Rough figures, taken from calculations and perturbed at random.

At the approximate r²SCAN level, the upper bound on the 3D migration barrier for Ca hopping between interstitial positions in α-quartz silicon dioxide (P3_221, doubly positive) is about 1.89 eV.
Q: What is the approximate HSE06 barrier to migration in the [0 0 1] direction for Ag migration by the interstitial mechanism in GeO2 (P42/mnm, rutile, charge +2, unpaired electrons: 1)? A: about 0.3 eV.
For reference, the approximate r²SCAN diffusion activation energy Q for vacancy-assisted diffusion of substitutional Ga on Ti sites in hcp titanium (P6_3/mmc) is about 3.35 eV.
The approximate r²SCAN functional places the metastable (−3/−4) level relative to the valence band maximum for P on Si's site next to P on Si's site in beta-Si3N4 (P63/m) (remark: some electrons of P_Si–P_Si(-4) may be the host's own; P_Si–P_Si(-4) may not be converged) at 4.48 eV.
At the approximate r²SCAN level, the peak energy of the highest guest-atom jump for vacancy-assisted diffusion of substitutional Mg on Hf sites in monoclinic hafnium dioxide (P2_1/c, net charge -6) (remark: The guest and the vacancy have formal charges of one sign, so they may repel, and be kept together only by the definition) is 1.54 eV.
With approximate r²SCAN, the segregation energy from bulk GaAs for C incorporated on the As sublattice at the AlAs-on-GaAs(001) interface (0.78×10¹⁴ cm⁻²) is about -0.48 eV.
The approximate HSE06 result for the pairing energy (Fermi energy at mid-gap, positive = bound) of the (V_Ge + O_i) complex in zinc-blende SiGe (F-43m, ordered alloy structure) (remark: v_Ge–O_i can rearrange into a lower defect; v_Ge(-1) can rearrange into a lower defect) is 2.70 eV.
With the approximate HSE06 functional, the energy barrier for migration within the (0 0 1) plane for Au hopping between interstitial positions in wurtzite beryllia (P6_3mc, singly positive) works out to 1.29 eV.
In the case of the (V_O + V_Ti) complex in tetragonal strontium titanium oxide (remark: sensitive to the host's soft mode; the perfect host can distort, which the reference lacks; the host may rearrange around v_O–v_Ti(0); the host may rearrange around v_Ti(0); v_Ti can rearrange into a lower defect), the pairing energy (neutral defects, positive = bound) from approximate HSE06 is about 5.10 eV.
Result for B hopping between interstitial positions in fluorite-type calcium difluoride (Fm-3m, singly negative, unpaired electrons: 2), approximate r²SCAN level, Em (3D): about 1.1 eV.
For the pairing energy (neutral defects, positive = bound) for the (Hf_Al + N_O) complex in θ-aluminium oxide (C2/m), the approximate HSE06 value is 3.97 eV.
